Ba2Ag6RuAu4 (space group P312)
functional: ML-DFT-r2SCAN
atomization energy per atom with SOC: 3.43 eV/atom